# Approximate values from a learned model

RuPdGaAl (F-43m) was studied in ML-r2SCAN, where its density equals 9.2 g/cm³.
Zr2Cu4SnAs3 (P-4m2) was studied in ML-r2SCAN, where its density equals 7.76 g/cm³.
Within ML-r2SCAN+rVV10, Te13H11NiNO4 (Cc) is found to have a density of 4.79 g/cm³.
Within ML-r2SCAN, Si2ZrO6 (P42/mnm) is found to have a density of 4.76 g/cm³.
Within ML-r2SCAN, Rb2Y6Se6S3 (P21) is found to have a density of 4.39 g/cm³.
YPdSn2 (Cmcm) was studied in ML-r2SCAN, where its density equals 7.69 g/cm³.
CaAl2SiO6 (C2/c) was studied in ML-r2SCAN, where its density equals 2.93 g/cm³.
Within ML-vdW-DF3-opt2, NbTe5 (Cmcm) is found to have a density of 6.49 g/cm³.
YFeSb (R-3m) was studied in ML-r2SCAN+rVV10, where its density equals 6.56 g/cm³.
Within ML-r2SCAN+rVV10, CsCuGaAt5 (P3) is found to have a density of 6.20 g/cm³.
Within ML-r2SCAN, Zr2Ti4C3S3 (C2/c) is found to have a density of 5.16 g/cm³.
Nb4CuGe (P4/mcc) was studied in ML-r2SCAN, where its density equals 8.55 g/cm³.
MoO2F2 (R32) was studied in ML-r2SCAN, where its density equals 3.78 g/cm³.
Zr3PbC (Pm-3m) was studied in ML-r2SCAN+rVV10, where its density equals 8.56 g/cm³.
Sc2Cr3Mo9Ir6Ru3 (R3m) was studied in ML-r2SCAN+rVV10, where its density equals 12.5 g/cm³.
Within ML-r2SCAN, Ag4Cd3Cu (I213) is found to have a density of 9.8 g/cm³.